formula, method, electron barrier [eV]
Pd(001) on ZnO(11−20) (wurtzite structure), ML-r²SCAN+rVV10 with HSE06 band edges, 0.53